ML-HSE06 + spin-orbit coupling predicts that the ZnCdSe (43.75% Zn)/Al0.5625Ga0.4375As0.375Sb0.625 heterojunction grown on In0.375Ga0.625As(001) (remark: this method failed a lab check) has a hole barrier from the first layer into the second layer of -1.25 eV.
ML-r2SCAN gives Lu(HCO2)3 (R3m, #160) a formation energy from the elements of -1.55 eV/atom.
ML-r2SCAN with HSE06's shift gives amorphous Ga65B22Y13 oxide (remark: a learned potential made the glass; this method failed a lab check) an estimated E_Tauc of 4.25 eV.
ML-r2SCAN predicts that the (11-20) surface of Hf2MoC3 (P-3m1) has a work function Φ of 3.69 eV.